Learned estimates of DFT results for materials that may not exist:

| Crystal | Functional | Remark | Estimated Tauc gap [eV] |
|---|---|---|---|
| a-Sb0.19Te0.38Se0.3S0.13 | ML-r²SCAN with HSE06's shift | a learned potential made the glass; this method failed a lab check | 0.8 |
| a-W0.08Te0.17Se0.75 | ML-r²SCAN with HSE06's shift | a learned potential made the glass; this method failed a lab check | 1.1 |
| amorphous Sr74Mg17P9 oxide | ML-r²SCAN with HSE06's shift | a learned potential made the glass; this method failed a lab check | 4.1 |
| a-W0.09Sb0.15Se0.76 | ML-r²SCAN with HSE06's shift | a learned potential made the glass; this method failed a lab check | 1.3 |
| amorphous zirconium titanium oxynitride (Ti/(Zr+Ti) = 0.33, N/(N+O) = 0.2) | ML-r²SCAN with HSE06's shift | a learned potential made the glass; this method failed a lab check | 3.5 |
| amorphous B48P39Ca13 oxide | ML-r²SCAN with HSE06's shift | a learned potential made the glass; this method failed a lab check | 7.6 |
| amorphous Hf75Al25 oxynitride with 21% N | ML-r²SCAN with HSE06's shift | a learned potential made the glass; this method failed a lab check | 4.1 |
| a-B0.54Nb0.28La0.1Zr0.08O1.82 | ML-r²SCAN with HSE06's shift | a learned potential made the glass; this method failed a lab check | 4.6 |
| a-Zr0.37Te0.3La0.18Pb0.15O1.76 | ML-r²SCAN with HSE06's shift | a learned potential made the glass; this method failed a lab check | 3.7 |
| amorphous Ti40Si37Ta13Fe10 oxide | ML-r²SCAN with HSE06's shift | a learned potential made the glass; this method failed a lab check | 4.4 |
| a-As0.25Sb0.21Te0.33Se0.21 | ML-r²SCAN with HSE06's shift | a learned potential made the glass; this method failed a lab check | 0.9 |
| amorphous niobium titanium oxynitride (Ti/(Nb+Ti) = 0.28, N/(N+O) = 0.19) | ML-r²SCAN with HSE06's shift | a learned potential made the glass; this method failed a lab check | 3.4 |
| Ga0.66Sn0.11Si0.23 metallic glass | ML-r²SCAN with HSE06's shift | a learned potential made the glass; this method failed a lab check | 0.9 |
| amorphous Si87Zr13 oxynitride with 74% N | ML-r²SCAN with HSE06's shift | a learned potential made the glass; this method failed a lab check | 3.6 |
| a-Ti0.49Zr0.39Al0.08Si0.04O1.96 | ML-r²SCAN with HSE06's shift | a learned potential made the glass; this method failed a lab check | 4.2 |
| amorphous titanium zirconium phosphorus silicon oxynitride (Zr/(Ti+Zr+P+Si) = 0.15, P/(Ti+Zr+P+Si) = 0.09, Si/(Ti+Zr+P+Si) = 0.06, N/(N+O) = 0.33) | ML-r²SCAN with HSE06's shift | a learned potential made the glass; this method failed a lab check | 3.2 |
| a-Al0.53Sr0.34Y0.13O1.33 | ML-r²SCAN with HSE06's shift | a learned potential made the glass; this method failed a lab check | 5.2 |
| a-Ta0.51Zr0.25Nb0.24O2.375 | ML-r²SCAN with HSE06's shift | a learned potential made the glass; this method failed a lab check | 4.4 |
| a-Ge0.33Sb0.21Te0.16Se0.3 | ML-r²SCAN with HSE06's shift | a learned potential made the glass; this method failed a lab check | 0.6 |
| amorphous Si55Mg45 oxynitride with 14% N | ML-r²SCAN with HSE06's shift | a learned potential made the glass; this method failed a lab check | 5.5 |
| a-Si0.13As0.34Te0.27S0.26 | ML-r²SCAN with HSE06's shift | a learned potential made the glass; this method failed a lab check | 1.1 |
| a-Ta0.54In0.46O2.04 | ML-r²SCAN with HSE06's shift | a learned potential made the glass; this method failed a lab check | 4.3 |
| amorphous silicon boron lanthanum oxynitride (B/(Si+B+La) = 0.1, La/(Si+B+La) = 0.08, N/(N+O) = 0.6) | ML-r²SCAN with HSE06's shift | a learned potential made the glass; this method failed a lab check | 4.8 |
| amorphous silicon aluminum oxynitride (Al/(Si+Al) = 0.03, N/(N+O) = 0.45) | ML-r²SCAN with HSE06's shift | a learned potential made the glass; this method failed a lab check | 5.2 |
| amorphous La44Ti23Ba17W16 oxide | ML-r²SCAN with HSE06's shift | a learned potential made the glass; this method failed a lab check | 4.5 |
| a-Si0.44In0.35Ga0.13W0.08O1.84 | ML-r²SCAN with HSE06's shift | a learned potential made the glass; this method failed a lab check | 4.1 |
| a-Sn0.12Ge0.46Te0.42 | ML-r²SCAN with HSE06's shift | a learned potential made the glass; this method failed a lab check | 0.3 |
| a-B0.57Ti0.22Al0.13Si0.08O1.65 | ML-r²SCAN with HSE06's shift | a learned potential made the glass; this method failed a lab check | 4.6 |
| amorphous As25Te36Se39 | ML-r²SCAN with HSE06's shift | a learned potential made the glass; this method failed a lab check | 0.9 |
| a-Ge0.26Sb0.34Te0.4 | ML-r²SCAN with HSE06's shift | a learned potential made the glass; this method failed a lab check | 0.4 |
| amorphous Ca40Al38P22 oxide | ML-r²SCAN with HSE06's shift | a learned potential made the glass; this method failed a lab check | 6.2 |
| a-Sn0.58In0.16Zn0.15Si0.11O1.77 | ML-r²SCAN with HSE06's shift | a learned potential made the glass; this method failed a lab check | 2.4 |